Predictions of a model fitted to DFT for real and hypothetical materials

Q: What does ML-r²SCAN give for the (001) face of tetragonal InY2O4Cl in No. 123?
A: The surface energy is 0.32 J/m².

Task: estimate the ML-r2SCAN+rVV10 result for amorphous Hf60Si27Al13 oxide (remark: a learned potential made the glass).
Answer: formation energy -3.44 eV/atom

Task: estimate the ML-r2SCAN with HSE06's shift result for amorphous Zr68Co19La13 oxide (remark: a learned potential made the glass; this method failed a lab check).
Answer: estimated Tauc gap 4.48 eV

Task: estimate the ML-r2SCAN+rVV10 with HSE06 band edges result for N on S's site in Cd5SeS4 in R3m (remark: further charges may be stable).
Answer: transition level above valence band (0/-1) 0.30 eV

Task: estimate the ML-r2SCAN+rVV10 result for monoclinic Hf3SiGe2O12 in No. 12.
Answer: formation energy -3.03 eV per atom

Task: estimate the ML-r²SCAN result for the (101) surface of SrMg2Si2 in P21/m.
Answer: work function 2.60 eV

Q: What does ML-r2SCAN with HSE06 band edges give for a H interstitial defect (H_i) in orthorhombic Ag2CdSiSe4 in No. 31 (growth conditions giving the lowest defect formation energy) (remark: further charges may be stable)?
A: The formation energy with Fermi level in mid gap is 1.53 eV.

Task: estimate the ML-r2SCAN+rVV10 result for orthorhombic Ba4Bi2Sb2S5O5 in No. 36 (remark: without LO-TO splitting).
Answer: highest zone-center phonon frequency 595 cm⁻¹

Q: What does ML-r2SCAN+rVV10 with HSE06 band edges give for Fm-3m K2SnCl6(110) on P-3m1 Hf2N2S(0001)?
A: The valence offset (film less substrate) is -2.99 eV.

Task: estimate the ML-r2SCAN+rVV10 result for Ni(111) on Mo2C(111) (ζ-Fe2N structure) (remark: this method failed a lab check).
Answer: work of separation 3.81 J/m²

Task: estimate the ML-r²SCAN result for tetragonal Zr2MgFe in No. 123.
Answer: estimated band gap 0.00 eV

Q: What does ML-r2SCAN+rVV10 give for amorphous Si0.73B0.18Y0.09Ox (remark: a learned potential made the glass)?
A: The density is 2.44 g/cm³.

Q: What does ML-r2SCAN+U give for trigonal Rb2MoF6 in No. 164?
A: The hole mass is 19.5 m_e.

Task: estimate the ML-r2SCAN+rVV10 with HSE06 band edges result for monoclinic InTaO4(110) contacted by hexagonal MnSb(10-10) (remark: this method failed a lab check).
Answer: electron barrier 1.68 eV

Task: estimate the ML-r²SCAN result for the (101) face of tetragonal NbV4Cr5 in No. 123.
Answer: adsorption energy of COOH by r2SCAN -2.70 eV

Task: estimate the ML-r2SCAN+rVV10 result for trigonal Sb(BO3)(TeO3) in No. 159 (remark: without LO-TO splitting).
Answer: highest zone-center phonon frequency 1127 cm⁻¹